Estimates, from a fitted model

# ML-estimated bulk modulus [GPa]; ML-estimated volume per atom V₀ [Å³ per atom]; ML-estimated melting point [K]; ML-estimated Young's modulus [GPa]; ML-estimated highest zone-centre phonon frequency [cm⁻¹]
W$_3$Sb$_7$ = 120 22.0 1544 155 231
Na$_{0.54}$Ca$_{0.17}$Mg$_{0.46}$Ti$_{0.83}$Si$_2$O$_6$ = 120 11.27 1647 158 1055
CaCd$_2$ = 41 25.7 972 56 172
ZrHg$_2$F$_8$ = 64 13.54 766 49.6 549
MnCrNi = 130 12.48 1450 185 296
Ti$_3$Sb$_7$ = 90 22.1 1283 128 260
Sm2Tl2Fe2HgSe8 = 38 26.5 1146 43.3 245
V$_5$Mo$_3$ = 210 14.36 2254 163 312
Ru₄DyGe₁₂ = 130 16.91 1428 171 302
Pd$_{0.96}$Ni$_{0.04}$ (#225) = 190 14.73 1697 137 227
Mg$_{0.1}$Mn$_{0.9}$Cr$_2$O$_4$ = 200 10.69 2320 181 673
CrAs$_3$O$_9$ = 51 13.19 1204 92 988
Cs$_3$PdCl$_5$ = 12 36.1 762 14.0 314
YbOI = 40 23.3 1606 60 453
Ti$_2$InSi = 120 17.14 1688 164 407
Gd$_2$CuSe$_2$O$_{12}$ = 66 14.16 1174 75 989
DyCl$_2$ = 29 25.7 1084 41.1 268
Hf$_3$S$_3$N$_2$ = 110 17.08 2211 152 569
Sr(SnN)$_2$ = 47 18.84 1241 75 555
BeCO3 = 79 8.94 982 141 1616
Ba$_2$CaCu$_2$(BiO$_4$)$_2$ = 65 15.36 1438 102 629
B$_4$Ni$_5$ (#194) = 220 8.35 1421 264 706
CaMg$_2$Ru$_2$ = 80 19.40 1204 92 340
HgSe$_{0.87}$S$_{0.13}$ = 56 27.3 983 39.3 248